# Output of a DFT surrogate for known or invented materials (not simulated directly)

With ML-r2SCAN+rVV10 with HSE06 band edges, we obtain for BaSnO3(100) (Pm-3m) on top of PbIF(001) (P4/nmm) a band offset VBM(BaSnO3) − VBM(PbIF) of 0.73 eV.

With ML-r2SCAN+rVV10 with HSE06 band edges, we obtain for MnS(100) (Fm-3m) on top of MoSe2(0001) (P63/mmc) a band offset VBM(MnS) − VBM(MoSe2) of 0.12 eV.

Calculations on Si(110) (Fd-3m) on top of RuTe2(111) (Pa-3), lattice match 2 with ML-r2SCAN+rVV10 with HSE06 band edges yield a band offset VBM(Si) − VBM(RuTe2) of 0.62 eV.

With ML-r2SCAN+rVV10 with HSE06 band edges, we obtain for P21 Te2O5(001) on Pbcn AlTaO4(001) a band offset VBM(Te2O5) − VBM(AlTaO4) of 0.24 eV.

With ML-r2SCAN+rVV10 with HSE06 band edges, we obtain for SiGe(110) (F-43m) on top of Gd2Ti2O7(110) (Fd-3m) (remark: 4f levels left out) a band offset VBM(SiGe) − VBM(Gd2Ti2O7) of 3.68 eV.

With ML-r2SCAN+rVV10 with HSE06 band edges, we obtain for AlN(10-10) (P63mc) on top of Ba2PCl(10-14) (R-3m) a band offset VBM(AlN) − VBM(Ba2PCl) of -1.85 eV.

Calculations on NaYS2(10-14) (R-3m) on top of AgLaOS(102) (P4/nmm) with ML-r2SCAN+rVV10 with HSE06 band edges yield a band offset VBM(NaYS2) − VBM(AgLaOS) of -0.67 eV.

With ML-r2SCAN+rVV10 with HSE06 band edges, we obtain for Ta3N5(110) (Cmcm) on top of Ag2SiS3(001) (P21/c) a band offset VBM(Ta3N5) − VBM(Ag2SiS3) of -0.27 eV.

Calculations on P-3m1 SrMg2Sb2(0001) on Cmc21 SrBi2Ta2O9(100) with ML-r2SCAN+rVV10 with HSE06 band edges yield a band offset VBM(SrMg2Sb2) − VBM(SrBi2Ta2O9) of 3.06 eV.

With ML-r2SCAN+rVV10 with HSE06 band edges, we obtain for GaAsO4(0001) (P3121) on top of BaNiO3(10-10) (P63/mmc) a band offset VBM(GaAsO4) − VBM(BaNiO3) of -0.69 eV.

With ML-r2SCAN+rVV10 with HSE06 band edges, we obtain for InSe(0001) (R3m) on top of RuAs2(001) (Pnnm) a band offset VBM(InSe) − VBM(RuAs2) of -0.60 eV.

Calculations on NaCl(100) (Fm-3m) on top of InVO4(011) (Cmcm) with ML-r2SCAN+rVV10 with HSE06 band edges yield a band offset VBM(NaCl) − VBM(InVO4) of 0.20 eV.